# Output of a DFT surrogate for real and hypothetical materials

[ML-r²SCAN] Re2V3W3Zr4 (C2/m, No. 12), (010)-oriented surface: surface energy σ = 2.88 J/m²
[ML-r2SCAN+rVV10] 50Nb2O5·40B2O3·10P2O5 glass (remark: a learned potential made the glass): energy of formation from the elements = -2.66 eV/atom